Q: What does ML-DFT (r2SCAN) give for CaCeO3 [Imma, #74] (remark: without LO-TO splitting)?
A: The highest Γ-point phonon frequency is 620 cm⁻¹.

Q: What does ML-DFT (r2SCAN) give for LaTaPt2Sn2 [Pmn21] (temperature: 300)?
A: The mean κ_lat at 300 K with no phonon–isotope scattering (r2SCAN phonon BTE) is 4.9 W/(m K).